formula	space group	system	functional	remark	result
monoclinic YBi2	P21/c	-	ML-PBEsol + SOC	-	room-temperature resistivity 64 μΩ-cm
hexagonal Li2Ti3Sb3	P63/mcm	(10-11) slab	ML-DFT-r2SCAN	-	work function 3.77 eV
orthorhombic TlI(111)/tetragonal SnO2(100)	-	-	ML-r²SCAN+rVV10	this method failed a lab check	work per unit area to separate the interface into two free surfaces 0.46 J/m^2
trigonal Li2CaO2	P-3m1	-	ML-DFT-HSE06	-	predicted band-gap energy 6.37 eV
cubic LaMg3(110) contact on rhombohedral AgScO2(01-12)	-	-	ML-r²SCAN+rVV10 with HSE06 band edges	this method failed a lab check	φBn 0.79 eV
junction between Al0.875In0.125P and Al0.6875Ga0.3125As0.6875P0.3125, (001) orientation, at the in-plane lattice constant of In0.125Al0.875As	-	-	ML-HSE06 + SOC	this method failed a lab check	VBO (In0.125Al0.875P relative to Al0.6875Ga0.3125As0.6875P0.3125) -0.37 eV
orthorhombic SrCuH3	Cmc21	(110) slab	ML-DFT-r2SCAN	-	valence band maximum below the vacuum level 3.65 eV
Ti5HfC3	C2/m	(101) surface	ML-DFT-r2SCAN	-	surface energy σ 2.43 J/m^2
Bi(0001) in contact with La-ended La2SiO5(010) (X1 oxyorthosilicate type)	-	-	ML-r²SCAN+rVV10 with HSE06 band edges	-	φBn 2.87 eV
rhombohedral Ti8Mo2Fe	R3m	neutral vacant Fe site, under iron-rich conditions	ML-DFT-r2SCAN	-	E_form 1.86 eV
Y4FeGa12	Im-3m	(100) surface	ML-DFT-r2SCAN	-	COOH adsorption energy (r2SCAN) -1.95 eV
a-HfO2 with a crystalline NbRuN2 metal gate	-	-	ML-DFT-r2SCAN	a learned potential made the glass	unrelaxed interfacial separation energy per unit area 2.11 J/m^2